Surrogate-model predictions

formula	space group	system	theory	migration barrier [eV]
Cu2O	Pn-3m	Au migration by the interstitial mechanism, cuprite, charge +1	ML-HSE06 hybrid DFT	0.5
zinc-blende GaAs	F-43m	V_{As}-mediated F_{As} diffusion, 1+ charge state	ML-r2SCAN meta-GGA	2.52
wurtzite GaN	P6₃mc	Zrᵢ diffusion, 4+ charge state	ML-estimated r2SCAN meta-GGA	1.69
tetragonal ZrO₂	P4₂/nmc	Nᵢ diffusion, 1- charge state	ML-HSE06 hybrid DFT	1.23
ordered zinc-blende In₀.₅Ga₀.₅As	P-4m2	Hfᵢ diffusion, 2+ charge state	ML-predicted HSE06 hybrid DFT	1.32
HfSiO4	I41/amd	Y migration by the interstitial mechanism, zircon-type, charge +1	ML-predicted HSE06 hybrid DFT	0.37
rutile GeO₂	P4₂/mnm	Cᵢ diffusion, 2+ charge state	ML-HSE06 hybrid DFT	1.35
zinc-blende ZnTe	F-43m	V_{Zn}-mediated Ti_{Zn} diffusion, 2- charge state	estimated r2SCAN meta-GGA	1.47
zinc-blende InP	F-43m	Ptᵢ diffusion, 2+ charge state	ML-predicted HSE06 hybrid DFT	1.15
Al2O3	C2/m	Ni migration by the interstitial mechanism, θ-phase, charge +1	ML-estimated r2SCAN meta-GGA	0.15
zinc-blende GaP	F-43m	V_{Ga}-mediated Ta_{Ga} diffusion, 2- charge state	ML-r2SCAN meta-GGA	2.23
zinc-blende ZnS	F-43m	Tiᵢ diffusion, 2+ charge state	ML-estimated HSE06 hybrid DFT	1.29